Machine-learning estimates, not calculations

Formula & Symmetry & System & Theory & Result \\
\hline
ZrSiO4 & I41/amd & As migration by the vacancy mechanism, zircon-type, on O's site, paired with a vacancy of O, charge -1 & surrogate r²SCAN & migration barrier 3.95 eV \\
β-silicon carbide & - & Cr interstitial complexed with a Cr interstitial (Crᵢ–Crᵢ) & ML-predicted HSE & E_bind (energy released on pairing) for neutral defects 1.48 eV \\